These calculated values have been blurred a little, so none is exact

With approximate HSE06, we obtain for a complex of Be at a Si site and Ge in place of one Si atom in 4H-SiC a transition level above valence band (-1/-2) of 0.72 eV.